ML-DFT (r2SCAN) predicts that monoclinic Ti₃Pd₄As₄ (titanium palladium arsenide) in #6 has an ω_p of 0.91 eV.

ML-r²SCAN with HSE06 band edges predicts that Nb2Se on Si(001), with segregated O (remark: this method failed a lab check) has an n-type barrier height of 0.48 eV.

ML-DFT (r2SCAN) gives the (106) tetragonal As₂Cu₉SbSe₁₂ surface in #121 an electron work function of 5.34 eV.

ML-r²SCAN+rVV10 predicts that a (311̄) slab of monoclinic AlF₃ (aluminum fluoride) in #12 has a surface energy of 0.90 J/m².

ML-r²SCAN with HSE06's shift gives glassy Si₀.₄₁Mg₀.₃Ga₀.₂₄Ca₀.₀₅OxNy (N/(N+O) = 0.18) (remark: a learned potential made the glass; this method failed a lab check) a predicted Tauc band gap of 4.49 eV.

ML-DFT (r2SCAN) predicts that tetragonal Bi₂CCa₂Sc₂ in #139 has a r2SCAN plasma frequency of 0.99 eV.

ML-DFT (r2SCAN) predicts that an Au₂Bi contact to GaSb(110) has an interfacial energy γ of 0.36 J/m².

ML-DFT (r2SCAN) predicts that TiReAl in P-62m has an incompressibility of 195 GPa.

ML-r²SCAN+U gives a (112̄0) slab of hexagonal Tl₂MnF₆ (thallium manganese fluoride) in #186 (from the bulk band edges) a VBM depth below vacuum of 7.62 eV.

ML-hybrid DFT (HSE06) gives interstitial Sr in Sr2H3F in I-42d (remark: further charges may be stable) a donor level (+/0) above E_v of 3.75 eV.

ML-DFT (r2SCAN) gives the (0001) trigonal Mo₈P₁₀Sb₃Ti surface in #164 an electron work function of 4.96 eV.

ML-r²SCAN+rVV10 predicts that Cu(111) on InTaO4(010) (wolframite structure) (remark: this method failed a lab check) has a work of separation of 1.31 J/m².